Learned estimates of DFT results for known or invented materials (not calculations):

ML-r2SCAN meta-GGA predicts that orthorhombic Rh$_{6}$PtGa$_{5}$ [Cmmm] has a ρλ of 18.9 ×10⁻¹⁶ Ω m².
ML-r2SCAN meta-GGA gives Ca3ZnIr8 [Amm2] a ρλ of 16.1 ×10⁻¹⁶ Ω m².
ML-r2SCAN meta-GGA predicts that ZrTi2AgN [P4/mmm] has a ρλ of 23.4 ×10⁻¹⁶ Ω m².
ML-r2SCAN meta-GGA predicts that monoclinic La$_{2}$Ti$_{2}$Rh [C2/c] has a ρλ of 26.0 ×10⁻¹⁶ Ω m².